Machine-learning estimates, not calculations

crystal & theory & remark & work per unit area to separate the interface into two free surfaces [J m-2] \\
\hline
P4/nmm NdOCl(001) covered by R-3m SmSI(0001) & ML-predicted r2SCAN+rVV10 & - & 0.2 \\
P2$_1$/c TaON(11-1) covered by Immm Rb$_2$PtS$_2$(013) & ML-predicted r2SCAN+rVV10 & - & 1.1 \\
Pm-3m LaMg(110) on P63/mmc Hf(0001) & ML-predicted r2SCAN+rVV10 & - & 2.5 \\
P-3m1 BaMg$_2$P$_2$(0001) covered by P6$_3$mc CdS(0001)A & ML-predicted r2SCAN+rVV10 & - & 1.2 \\
Fd-3m Si(111) covered by P6$_3$/mmc Ti(10-11) & ML-predicted r2SCAN+rVV10 & this method failed a lab check: work of separation & 3.8 \\
Pm-3m CsPbCl$_3$(100) covered by Pm-3m Ti$_3$InN(100) & ML-predicted r2SCAN+rVV10 & this method failed a lab check: work of separation & 1 \\
R-3m TlBiTe$_2$(10-14) covered by P2$_1$3 OsSi(100) & ML-predicted r2SCAN+rVV10 & - & 2 \\
P6$_3$/mmc LiNbO$_2$(0001) covered by P6$_3$/mcm Nb$_5$N$_6$(0001) & ML-predicted r2SCAN+rVV10 & this method failed a lab check: work of separation & 3.1 \\